Estimates, from a fitted model

compound | ML-estimated fundamental gap [eV]
Ag2CdSe4Sn is 1.05
Sr2Sb7HO14 is 2.95
CsTi6Tl5Se27 is 0.97
LiYTe2 is 1.91
Na3PSe3 is 2.68
CsErCdSe3 is 2.53
K2Ba2SbSBr7 is 2.98
Eu0.92Tb0.08I2 is 3.02